compound	symmetry	case	theory	remark	result
orthorhombic MnPb$_{2}$Pt$_{8}$	Immm	-	ML-DFT-r2SCAN	-	formation enthalpy -0.24 eV/atom
orthorhombic Ca$_{3}$Nd$_{18}$Bi$_{8}$Te$_{15}$Ir$_{7}$	Amm2	-	ML-r2SCAN+rVV10	-	bulk modulus K 68 GPa
amorphous (HfO$_{2}$)$_{0.617}$(Ta$_{2}$O$_{5}$)$_{0.235}$(TiO$_{2}$)$_{0.148}$	-	-	ML-DFT-r2SCAN	a learned potential made the glass	zero-frequency dielectric constant 19.5
SrAg$_{5}$(0001) (P6/mmm) on TeO$_{3}$(0001) (R$\bar{3}$c), fit 2	-	-	ML-r2SCAN+rVV10 with HSE06 band edges	this method failed a lab check	n-type Schottky barrier height -0.19 eV
orthorhombic DyMgAl$_{22}$Si$_{7}$	Pmmn	-	ML-r2SCAN, quasi-harmonic to first order	-	r²SCAN orientation-averaged coefficient of linear thermal expansion at room temperature 15.0 ppm/K
TiAl(101) on Nb2O5(111) (B-type pentoxide structure)	-	-	ML-r2SCAN+rVV10	this method failed a lab check	work of separation (WoS) 2.19 J m-2
CoSn$_{2}$ on Si(110)	-	-	ML-r2SCAN with HSE06 band edges	this method failed a lab check	n-type Schottky barrier height 0.59 eV
P63/mmc Ti(0001) on P21/c Sr2B2O5(001)	-	-	ML-r2SCAN+rVV10 with HSE06 band edges	this method failed a lab check	n-type Schottky barrier height 1.07 eV
amorphous Y$_{0.7}$Si$_{0.3}$O$_{1.65}$/4H-SiC heterojunction	-	-	ML-r2SCAN with hybrid band edges	a learned potential made the glass; this method failed a lab check	CBO (Y$_{0.7}$Si$_{0.3}$O$_{1.65}$ relative to 4H-SiC) 1.03 eV
amorphous Sb84Sr16 oxide	-	-	ML-DFT-r2SCAN	a learned potential made the glass	predicted bandgap energy with band tails included 2.55 eV
rhombohedral Cu$_{2}$Ta$_{4}$O$_{11}$	R$\bar{3}$c	-	ML-GW (G0W0@HSE06)	-	predicted VBM–CBM gap 3.12 eV
monoclinic Ca$_{2}$Ir$_{2}$Zn$_{3}$	C2/m	Ir_Zn–Zn_Ir double antisite, charge: 0	ML-DFT-r2SCAN	-	formation energy of a close antisite pair 0.80 eV
Sm on α-Ga$_{2}$O$_{3}$(11$\bar{2}$0)	-	-	ML-DFT-r2SCAN	-	areal energy density of the interface -7.01 J m-2
AgTa on top of amorphous HfO$_{2}$	-	-	ML-DFT-r2SCAN	a learned potential made the glass	unrelaxed work of separation 0.97 J m-2
amorphous Ba43Se57	-	-	ML-DFT-r2SCAN	a learned potential made the glass	zero-frequency dielectric constant 16.4
amorphous Ti58Zr42 oxide	-	-	ML-r2SCAN+rVV10	a learned potential made the glass	energy of formation from the elements -3.46 eV/atom